Estimated by a model fitted to DFT

## Pt₂Ge₃(001) [Pnma]/Nb₄O₅(101) [P4₂/nmc] junction
estimated r2SCAN+rVV10 results
work of separation: 2.1 J/m²

## NdSb(100) [Fm3̄m]/V₃S(110) [I4̄2m] junction
estimated r2SCAN+rVV10 results
work of separation: 1.8 J/m²

## ScRh₃(110) [Pm3̄m]/BaMoO₃(100) [Pm3̄m] junction
estimated r2SCAN+rVV10 results
work of separation: 2.9 J/m²

## ZnSnSb₂(100) [I4̄2d]/CdTe(100) [F4̄3m] junction
estimated r2SCAN+rVV10 results
work of separation: 0.9 J/m²

## V₃Ge(110) [Pm3̄n]/OsSi(110) [P2₁3] junction
estimated r2SCAN+rVV10 results
remark: this method failed a lab check: work of separation
work of separation: 5.9 J/m²

## FeCo(110) [Pm3̄m]/Mg₂GeO₄(110) [Fd3̄m] junction
estimated r2SCAN+rVV10 results
remark: this method failed a lab check: work of separation
work of separation: 1.8 J/m²

## Fe₃C(110) [Pnma]/TaB₂(101̄1) [P6/mmm] junction
estimated r2SCAN+rVV10 results
work of separation: 3.6 J/m²

## Pm-3m Pd3Sn(111) on Fm-3m ThP(100)
estimated r2SCAN+rVV10 results
work of separation: 2.3 J/m²

## Pt₂B(0001) [P6₃/mmc]/Na₂O(111) [Fm3̄m] junction
estimated r2SCAN+rVV10 results
remark: this method failed a lab check: work of separation
work of separation: 0.8 J/m²